titanium monoxide (001) on an AgYTe2(001) substrate, fit 2 / ML-r²SCAN+rVV10 (remark: this method failed a lab check) / ideal work of separation (W_sep): 1.22 J/m²